Task: estimate the ML-r²SCAN result for the hexagonal CuSb (11-21) surface in P6<sub>3</sub>/mmc, #194.
Answer: work function φ 4.5 eV

Q: What does an ML model of a learned potential give for amorphous As14S67Se19?
A: The density is 2.7 g/cm³.